Surrogate-model predictions

Q: What does ML-HSE06 give for the Mo_C-H_i complex in 4H-SiC?
A: The binding energy (positive if they attract) (between neutral defects) is 2.45 eV.

Q: What does ML-HSE06 give for magnesium in place of one titanium atom next to silicon replacing a titanium atom in anatase TiO2?
A: The defect-pair binding energy for Mg_Ti(+1) + Si_Ti(0) → Mg_Ti–Si_Ti(+1) is 0.64 eV.

Q: What does ML-HSE06 give for Ag at a site normally held by Si as a nearest neighbour of substitutional S on the O site in α-quartz SiO2?
A: The binding energy (positive if they attract) (Ag_Si(0) + S_O(+1) → Ag_Si–S_O(+1)) is 5.34 eV.

Q: What does ML-predicted HSE06 give for P on C's site next to interstitial O in diamond?
A: The neutral binding energy is 0.85 eV.

Q: What does ML-predicted HSE06 give for B on the Al site next to a Fe atom occupying an Al site in θ-Al2O3?
A: The E_B (neutral) is 0.14 eV.